La₂Se₃ (C2/m), La antisite on the Se site (La_Se), in the growth regime where the defect forms most readily; ML-r²SCAN+rVV10 with HSE06 band edges (remark: further charges may be stable); formation energy E_f of the defect with charge +1 for a Fermi level at the top of the valence band: 1.03 eV
CaMgCl6 (R-3m), Cl vacancy, in the growth that favours it most; ML-r²SCAN with HSE06 band edges (remark: further charges may be stable); formation energy E_f of the defect with charge +1 for a Fermi level at the top of the valence band: -0.78 eV